Estimates, from a fitted model

Columns: ML-estimated fundamental gap [eV]; ML-estimated Debye temperature [K]
Cs₂Pd₀.₈₅Co₀.₁₅Br₆, 1.5, 116
I2 O3 Rb1 Y1 Zn2, 4.7, 199
SrAl₂S₃.₆Se₀.₄, 4.4, 322
Cs2AgBi0.12Sb0.88Br6 [Fm-3m], 2.1, 139
Bi10 K1 Na3 Se17, 0.52, 168
BeAg2GeTe4, 1.0, 187
Zn₀.₉₈Bi₀.₀₂O, 3.2, 410
Nd₀.₉Bi₁.₁S₃ [C2/m], 1.0, 232